Within ML-DFT-r2SCAN, CaCd(AsO4)(OH) (P2_12_12_1, orthorhombic) is found to have a valence-band Fröhlich constant of 7.4. Within ML-DFT-r2SCAN, Sc2RhPt2 (Immm) is found to have a minimum unscreened plasma energy over polarizations of 3.15 eV.